Estimated by a model fitted to DFT

Within estimated r²SCAN+rVV10, scandium monoselenide (100) (Fm-3m)/NdHg(111) (Pm-3m) is found to have a W_sep of 1.2 J/m^2.
Within estimated r²SCAN+rVV10, F-43m AlP(110) on Pm-3m KMgH3(110) is found to have a W_sep of 1.4 J/m^2.
Within estimated r²SCAN+rVV10, beryllium telluride (100) (F-43m)/zinc gallium selenide (100) (I-4) is found to have a W_sep of 0.6 J/m^2.
Within estimated r²SCAN+rVV10, ruthenium aluminide (110) in contact with hafnium germanate (112) (remark: this method failed a lab check: a work of adhesion's change between two substrates) is found to have a W_sep of 2.2 J/m^2.
NbIr3(110) (Pm-3m)/Ir3Si(001) (I4/mcm) was studied in estimated r²SCAN+rVV10, where its W_sep equals 5.4 J/m^2.